Rough figures, taken from calculations and perturbed at random

Within approximate HSE06, Sr_Hf–Fᵢ in monoclinic HfO₂ (remark: Sr_Hf–F_i(0) can rearrange into a lower defect; the host may rearrange around Sr_Hf–F_i(0); Sr_Hf–F_i can rearrange into a lower defect; the host may rearrange around Sr_Hf(0); the host may rearrange around F_i(0); F_i can rearrange into a lower defect) is found to have a binding energy of the complex for neutral defects (energy released on pairing) of 2.15 eV.
Within approximate HSE06, Va_Si–Liᵢ in alpha-quartz SiO₂ (space group P3₂21) (remark: v_Si(-3) may not be converged) is found to have a binding energy of the complex for Va_Si⁻³ + Liᵢ⁺¹ → (Va_Si-Liᵢ)⁻² (energy released on pairing) of 5.3 eV.
Within approximate HSE06, P_Si–Niᵢ in Si is found to have a binding energy of the complex for EF at the VBM (energy released on pairing) of 0.09 eV.
Mg on Al's site next to interstitial H in theta-Al2O3 (space group C2/m) was studied in approximate HSE06, where its binding energy of the complex for EF at the VBM (energy released on pairing) equals 0.55 eV.
Within approximate HSE06, Al_Zn–Va_O in InGaZnO₄ (space group P2/m) (atomically ordered alloy) is found to have a binding energy of the complex for Al_Zn⁺¹ + Va_O⁰ → (Al_Zn-Va_O)⁺¹ (energy released on pairing) of -0.34 eV.
B_Ga–Zn_Ga in GaN was studied in approximate HSE06, where its binding energy of the complex for B_Ga⁰ + Zn_Ga⁰ → (B_Ga-Zn_Ga)⁰ (energy released on pairing) equals 0.33 eV.